Worth remembering: rhombohedral Cs2Cr2S9 (R3) has an ML-estimated lattice constant a of 9.62 Å.

For the model, BaO12Si4Sr3 (Im-3) gets an ML-estimated cell parameter a of 0.80 nm.

Recall: the ML-estimated lattice constant a of tetragonal LuBCd3 (P4mm) is 5.963 ångströms.

Moreover, CrReCo (P63/mmc) has an ML-estimated lattice constant a of 4.117 Å.